Estimates, from a fitted model

# ML-estimated band gap [eV]; ML-estimated isotropic shear modulus [GPa]; ML-estimated atomic volume [Å³]; ML-estimated Debye temperature [K]
TlCu3Sn2O6 is 1.85 36 14.36 300
N2PdSi2 [P-3m1, #164] is 1.55 75 12.82 500
Li1.8Na0.2SiP2 [I-42d, #122] is 2.37 27 17.71 440
Cd4Co0.001Ga0.004GeS6 is 2.52 19 23.4 230
Pr2S4O11 is 5.05 20 14.58 300
Sn0.7Ge0.3Se [Pnma, #62] is 0.95 18 25.6 190
K0.94Rb0.06CdPS4 is 3.30 11 25.5 220
Ba2Sb2O7 [Imma, #74] is 3.92 76 14.61 450
Ba2Zn6Ge3Se14 is 2.31 21 25.5 230
Y0.6Sc0.4H3 is 2.39 52 8.91 560
Sr0.33Be0.67NaB3S6 is 3.34 13 20.3 280
Mn2SnO3F2 is 3.64 46 12.31 420
Y3Si5As9O is 0.99 35 21.6 300
AgSbPbSe3 is 0.76 16 26.1 160
Sr3B2Nb2S2O5 is 1.95 55 15.60 390
Yb0.3Ni0.3Co3.7Sb12 is 0.15 57 22.6 290